# A fitted model's guesses

* Pt<sub>3</sub>Co gate on SiO<sub>2</sub>: ML-r2SCAN (remark: a learned potential made the glass; this method failed a lab check) effective work function 5.04 eV
* BeCa gate on ZrO<sub>2</sub>: ML-r2SCAN (remark: a learned potential made the glass; this method failed a lab check) effective work function 3.53 eV
* crystalline Zr3W on amorphous HfO2: ML-r2SCAN (remark: a learned potential made the glass; this method failed a lab check) effective work function 3.56 eV
* crystalline MoFe gate on HfO<sub>2</sub>: ML-r2SCAN (remark: a learned potential made the glass; this method failed a lab check) effective work function 4.11 eV
* Tl<sub>3</sub>Lu gate on Al<sub>2</sub>O<sub>3</sub>: ML-r2SCAN (remark: a learned potential made the glass; this method failed a lab check) effective work function 3.58 eV
* Sc<sub>3</sub>Hf gate on ZrO<sub>2</sub>: ML-r2SCAN (remark: a learned potential made the glass; this method failed a lab check) effective work function 3.60 eV
* Ag<sub>3</sub>Ir gate on ZrO<sub>2</sub>: ML-r2SCAN (remark: a learned potential made the glass; this method failed a lab check) effective work function 4.15 eV
* crystalline Ta<sub>3</sub>AlC<sub>4</sub> gate on SiO<sub>2</sub>: ML-r2SCAN (remark: a learned potential made the glass; this method failed a lab check) effective work function 3.94 eV
* largely disordered CaMg gate on SiO<sub>2</sub>: ML-r2SCAN (remark: a learned potential made the glass; this method failed a lab check) effective work function 2.97 eV
* W<sub>3</sub>In gate on HfSiO<sub>4</sub>: ML-r2SCAN (remark: a learned potential made the glass; this method failed a lab check) effective work function 4.33 eV
* ZnTi gate on SiO<sub>2</sub>: ML-r2SCAN (remark: a learned potential made the glass; this method failed a lab check) effective work function 3.96 eV
* La gate on HfSiO<sub>4</sub>: ML-r2SCAN (remark: a learned potential made the glass; this method failed a lab check) effective work function 3.71 eV
* IrSr on amorphous SiO2: ML-r2SCAN (remark: a learned potential made the glass; this method failed a lab check) effective work function 2.92 eV
* largely disordered Ti3Sc on amorphous HfO2 with 4.5 O/nm² between them: ML-r2SCAN (remark: a learned potential made the glass; this method failed a lab check) effective work function 3.50 eV
* IrSc on amorphous ZrO2: ML-r2SCAN (remark: a learned potential made the glass; this method failed a lab check) effective work function 3.72 eV
* crystalline Nb<sub>3</sub>YN<sub>4</sub> gate on HfO<sub>2</sub>: ML-r2SCAN (remark: a learned potential made the glass; this method failed a lab check) effective work function 3.52 eV
* crystalline MoTiC<sub>2</sub> gate on ZrO<sub>2</sub>, with 7 interfacial O atoms per nm²: ML-r2SCAN (remark: a learned potential made the glass; this method failed a lab check) effective work function 4.15 eV
* Ca<sub>3</sub>Cr gate on HfO<sub>2</sub>: ML-r2SCAN (remark: a learned potential made the glass; this method failed a lab check) effective work function 3.26 eV
* crystalline AgTi gate on HfSiO<sub>4</sub>, with 2 interfacial O atoms per nm²: ML-r2SCAN (remark: a learned potential made the glass; this method failed a lab check) effective work function 4.05 eV
* Sr<sub>3</sub>Cd gate on ZrO<sub>2</sub>, with 7 interfacial O atoms per nm²: ML-r2SCAN (remark: a learned potential made the glass; this method failed a lab check) effective work function 3.60 eV
* Au<sub>3</sub>Ni gate on Al<sub>2</sub>O<sub>3</sub>: ML-r2SCAN (remark: a learned potential made the glass; this method failed a lab check) effective work function 4.88 eV
* Ru<sub>3</sub>Mo gate on ZrO<sub>2</sub>: ML-r2SCAN (remark: a learned potential made the glass; this method failed a lab check) effective work function 4.36 eV
* W<sub>3</sub>Zr gate on ZrO<sub>2</sub>: ML-r2SCAN (remark: a learned potential made the glass; this method failed a lab check) effective work function 3.83 eV
* crystalline ScPd on amorphous ZrO2 with 2 O/nm² between them: ML-r2SCAN (remark: a learned potential made the glass; this method failed a lab check) effective work function 3.52 eV